Task: estimate the ML-r2SCAN and PBEsol+U result for AgCrHfSe4 (space group Imma).
Answer: static dielectric constant ε0 23

Q: What does ML-r²SCAN give for AgZnAlF6 (space group P-31c)?
A: The static dielectric constant ε0 is 6.0.

Q: What does ML-r2SCAN+U, with HSE06's ε∞ give for KFeSi4O10 (space group P-6m2)?
A: The static dielectric constant ε0 is 5.9.

Task: estimate the ML-r2SCAN+U and HSE06 result for CoNb2O6 (space group P-31m).
Answer: static dielectric constant ε0 31

Task: estimate the ML-r2SCAN+U and HSE06 result for Zn2Fe3GaO8 (space group R-3m).
Answer: static dielectric constant ε0 14

Q: What does ML-r2SCAN+U and HSE06 give for LaFeF6 (space group C2/m)?
A: The static dielectric constant ε0 is 12.

Task: estimate the ML-r²SCAN result for YAlTiS5 (space group Pbam).
Answer: static dielectric constant ε0 30

Q: What does ML-r²SCAN give for SrGa4O7 (space group C2)?
A: The static dielectric constant ε0 is 10.

Task: estimate the ML-r2SCAN+U and HSE06 result for AgNiCoF6 (space group C2/c).
Answer: static dielectric constant ε0 6.5

Task: estimate the ML-r²SCAN result for manganese(II) bromide (space group P-3).
Answer: static dielectric constant ε0 8

Task: estimate the ML-r2SCAN and r2SCAN+rVV10 result for Zn3In10Hg2Te10S10 (space group Cmc21).
Answer: static dielectric constant ε0 12

Task: estimate the ML-r²SCAN result for SrIr2SnO6 (space group Amm2).
Answer: static dielectric constant ε0 12

Q: What does ML-r2SCANh give for Sc2Al2Sb3As (space group C2)?
A: The static dielectric constant ε0 is 13.

Task: estimate the ML-r2SCAN+U and HSE06 result for NaDyNiWO6 (space group P21).
Answer: static dielectric constant ε0 16

Q: What does ML-r2SCAN+rVV10 and HSE06 give for C6H4Cl2N2NiO (space group P2/c)?
A: The static dielectric constant ε0 is 4.5.

Task: estimate the ML-r²SCAN result for Tl6UO12 (space group R-3).
Answer: static dielectric constant ε0 25

Task: estimate the ML-r²SCAN result for In2O2(TeO3) (space group P21/c).
Answer: static dielectric constant ε0 14

Q: What does ML-r2SCAN and HSE06 give for Gd7LuTe12 (space group I212121)?
A: The static dielectric constant ε0 is 16.

Q: What does ML-HSEsol give for Ga3P4B3 (space group Cmc21)?
A: The static dielectric constant ε0 is 11.

Task: estimate the ML-r2SCAN+U, with HSE06's ε∞ result for Ba3Fe2Ta6O21 (space group C2/c).
Answer: static dielectric constant ε0 40

Task: estimate the ML-HSE result for CdGa2Te4 (space group I-4).
Answer: static dielectric constant ε0 11

Q: What does ML-r2SCAN and r2SCAN+rVV10 give for Sr2BiTlS5 (space group Cmc21)?
A: The static dielectric constant ε0 is 29.

Task: estimate the ML-r²SCAN result for Be2GeO4 (space group Aem2).
Answer: static dielectric constant ε0 6.5

Q: What does ML-r2SCANh give for manganese tungstate (space group Pna21)?
A: The static dielectric constant ε0 is 30.

Task: estimate the ML-r2SCAN+U, with HSE06's ε∞ result for Ba3CaU2O9 (space group P-3m1).
Answer: static dielectric constant ε0 24

Q: What does ML-r²SCAN give for BaSiAl2S6 (space group R-3m)?
A: The static dielectric constant ε0 is 15.

Q: What does ML-r2SCAN and HSE06 give for Ag2BiAsS4 (space group P-1)?
A: The static dielectric constant ε0 is 24.

Task: estimate the ML-HSEsol result for lanthanum niobate (space group Pna21).
Answer: static dielectric constant ε0 41

Q: What does ML-r2SCAN and r2SCAN+rVV10 give for Sr12Sb3P2S3N (space group P3m1)?
A: The static dielectric constant ε0 is 16.

Q: What does ML-r²SCAN give for Sr2Hf3Cu4O12 (space group P42/ncm)?
A: The static dielectric constant ε0 is 20.

Task: estimate the ML-r2SCAN+U and HSE06 result for Zr(MnF4)F (space group C2/c).
Answer: static dielectric constant ε0 9

Task: estimate the ML-r2SCAN+U and HSE06 result for Sm2Co(SO4)2(IrO3)2 (space group P21).
Answer: static dielectric constant ε0 9